a film of hexagonal MoS2(0001) on monoclinic LuTaO4(11-1) was studied in ML-r2SCAN+rVV10 (remark: this method failed a lab check), where its work of separation W_sep equals 0.39 J m⁻².

Within ML-r²SCAN, NbRh3 on AlGaSb2(110) is found to have an energy per unit interface area of 0.31 J m⁻².